β-(Al$_x$Ga$_{1-x}$)$_2$O$_3$ (x = 0.25)/β-Al$_{0.5}$In$_{0.25}$Ga$_{1.25}$O$_3$ interface grown on β-AlGaO$_3$(010); an ML model of a dielectric-dependent hybrid+SOC (remark: this method failed a lab check); hole barrier from the first layer into the second: -0.1 eV
As$_4$H$_{12}$N$_{12}$Na$_2$O$_6$ [C2/m]; ML-r²SCAN+rVV10; estimated band gap: 2.5 eV
β-Al$_{0.75}$In$_{0.5}$Ga$_{0.75}$O$_3$/β-(Al$_x$Ga$_{1-x}$)$_2$O$_3$ (x = 0.375) interface grown on β-AlGaO$_3$(001); an ML model of a dielectric-dependent hybrid+SOC (remark: this method failed a lab check); electron barrier from the first layer into the second: 0.7 eV
Ca2Ge2O6(O2) [R3]; ML-r2SCAN meta-GGA; estimated band gap: 3.2 eV
Tl3In2I5 [P1]; ML-HSE06 hybrid DFT; estimated band gap: 2.1 eV
Zn$_5$SeS$_4$ [P2$_1$]; ML-G0W0 with spin-orbit coupling; estimated band gap: 3.5 eV
Nb$_3$Si [Cmcm], (010) surface plane; ML-r2SCAN meta-GGA; surface energy: 2.4 J/m2
SrTi4C3N2 [P2/m]; ML-r2SCAN meta-GGA; resistivity at 300 K: 34 μΩ cm
CaCN$_2$(11$\bar{2}$0) on an YScO$_3$(001) substrate, coincidence cell 2; ML-r²SCAN+rVV10 with HSE06 band edges; valence offset (film less substrate): 0.5 eV
BeSb on amorphous HfO2; ML-r2SCAN meta-GGA (remark: a learned potential made the glass); unrelaxed work of separation: 2.0 J/m²
K$_5$Na$_2$Ag$_8$V$_5$O$_{20}$ [I$\bar{4}$]; ML-r²SCAN+rVV10; formation energy: -1.8 eV/atom
GaAs/Si$_{0.78125}$Ge$_{0.1875}$Sn$_{0.03125}$ interface grown on Si$_{0.5}$Ge$_{0.5}$(001); ML-HSE06+SOC (remark: this method failed a lab check); hole barrier from the first layer into the second: 0.1 eV
Sc$_3$CN [P3m1], (01$\bar{1}$3) surface plane; ML-r2SCAN meta-GGA; surface energy: 1.4 J/m2
Sr$_3$Mn$_2$Si$_3$O$_{12}$ [I4$_1$/a]; ML-r²SCAN+U; electron effective mass: 20 m_e
monolayer Sb$_2$Te$_3$ in contact with Sb(0001); ML-r²SCAN+rVV10 with HSE06 band edges (remark: this method failed a lab check); electron barrier: -0.2 eV
NaCa$_4$ScIn$_2$S$_9$ [P$\bar{1}$], temperature: 300; ML-r2SCAN meta-GGA; mean lattice thermal conductivity with one isotope of each element at 300 K by the Boltzmann equation in r2SCAN: 2.4 W/(m K)
MgTi2S2(PS4)2 [P21/c]; ML-r2SCAN meta-GGA; hole mass: 2.3 m_e
Ag$_2$BeTiSe$_4$ [I$\bar{4}$]; ML-HSE06 hybrid DFT; electronic permittivity: 7.4
Li$_2$Ca$_2$MgSiN$_4$ [P2$_1$/m]; ML-r2SCAN meta-GGA; shear modulus: 78 GPa
P6/mmm MgB2(10-11) on Fm-3m LiF(100); ML-r²SCAN+rVV10 with HSE06 band edges (remark: this method failed a lab check); electron barrier: 4.8 eV
stannite Ag$_2$CdSnS$_4$, (001) surface plane; ML-r²SCAN+rVV10; ionization potential: 5.5 eV
Tl(0001)/B-terminated aluminium diboride-type ScB$_2$(0001) stack; ML-r²SCAN+rVV10 (remark: this method failed a lab check); work of separation: 2.0 J/m²
Ca(111) on LiF(110) (rock salt structure); ML-r²SCAN+rVV10 with HSE06 band edges; electron barrier: 3.9 eV
a-As$_{24}$S$_{39}$Te$_{22}$Se$_{15}$; ML-r²SCAN+rVV10 (remark: a learned potential made the glass); density: 4.0 g/cm³
Li2Ce2Th3Cu4S13 [P21]; ML-r²SCANh; estimated band gap: 1.1 eV
amorphous 71.9ZrO$_2$–24MgO–4.2La$_2$O$_3$ (mol%); ML-r2SCAN meta-GGA (remark: a learned potential made the glass); static dielectric constant: 22
stack of two TiCu$_2$Te$_4$ monolayers; ML-r²SCAN+rVV10 (remark: this method failed a lab check); work of separation: 0.37 J/m²
monolayer Sb$_2$Te$_3$ in contact with Ta(100); ML-r²SCAN+rVV10 with HSE06 band edges (remark: this method failed a lab check); electron barrier: 0.0 eV
Ba$_2$ReO$_5$(OH) [Cm]; ML-r2SCAN meta-GGA (remark: without LO-TO splitting); highest zone-center phonon: 3297 cm-1
Li$_2$S(111) with a Ni$_3$C(01$\bar{1}$2) overlayer; ML-r²SCAN+rVV10 (remark: this method failed a lab check); work of separation: 1.3 J/m²
K5Hf2F13 [C2/m]; ML-r2SCAN meta-GGA (remark: without LO-TO splitting); highest zone-center phonon: 569 cm-1
LaAlO$_3$ [Cmcm], Si replacing Al (Si$_{\mathrm{Al}}$), under the most favorable growth conditions for the defect; ML-r²SCAN with HSE06 band edges (remark: further charges may be stable); formation energy with Fermi level in mid gap: -1.3 eV